Ca4Pt3Au (space group Pmm2) was studied in ML-r2SCAN, where its Im(ε) at 633 nm equals 17. Zr6IrSn2 (space group P-62m) was studied in ML-r2SCAN, where its Im(ε) at 633 nm equals 20. Ca4Al4Ga4Si3Pt3Au2 (space group C2) was studied in ML-r2SCAN, where its Im(ε) at 633 nm equals 18. Sn6CuCd5ZrY18 (space group P4mm) was studied in ML-r2SCAN, where its Im(ε) at 633 nm equals 15. Within ML-r2SCAN, IrV2B (space group P63/mmc) is found to have an Im(ε) at 633 nm of 36. NiIr2B2 (space group I4/mmm) was studied in ML-r2SCAN, where its Im(ε) at 633 nm equals 23. W10Mo3Cu2Nb3C2 (space group Pc) was studied in ML-r2SCAN, where its Im(ε) at 633 nm equals 28. Zr5Al3O (space group P63/mcm) was studied in ML-r2SCAN, where its Im(ε) at 633 nm equals 20. Within ML-r2SCAN, Mn4Zr4SiGe6C2 (space group P4/mmm) is found to have an Im(ε) at 633 nm of 23. Ho3Co6In2 (space group Im-3m) was studied in ML-r2SCAN, where its Im(ε) at 633 nm equals 23. Within ML-r2SCAN+rVV10, MnCa2YC (space group P4/mmm) is found to have an Im(ε) at 633 nm of 11. Ca3Zn8In (space group R3m) was studied in ML-r2SCAN, where its Im(ε) at 633 nm equals 21. Ag2ZnCu5 (space group I41/amd) was studied in ML-r2SCAN, where its Im(ε) at 633 nm equals 4. Sc2PdAg (space group Fm-3m) was studied in ML-r2SCAN, where its Im(ε) at 633 nm equals 6. Ni2SiP (space group Pnma) was studied in ML-r2SCAN, where its Im(ε) at 633 nm equals 20. Within ML-r2SCAN, Zn2Ni6Sn (space group P-62m) is found to have an Im(ε) at 633 nm of 16. Within ML-r2SCAN, CuSi6GePtPb (space group I4mm) is found to have an Im(ε) at 633 nm of 21. Pd2In17Ti2Ba4 (space group P-421m) was studied in ML-r2SCAN, where its Im(ε) at 633 nm equals 23. GaRhMg2Ba (space group P4/mmm) was studied in ML-r2SCAN, where its Im(ε) at 633 nm equals 12. Sn12Ni4La (space group Im-3) was studied in ML-r2SCAN, where its Im(ε) at 633 nm equals 33. RhMg4Ge2 (space group Cmmm) was studied in ML-r2SCAN, where its Im(ε) at 633 nm equals 15. Within ML-r2SCAN, bismuth dioxide (space group I4/m) is found to have an Im(ε) at 633 nm of 0. Within ML-r2SCAN, Pt12Pd6In4ThLa4 (space group Cmcm) is found to have an Im(ε) at 633 nm of 22. Within ML-r2SCAN, Pd2Ga6In12Sc3La7 (space group P-3m1) is found to have an Im(ε) at 633 nm of 24.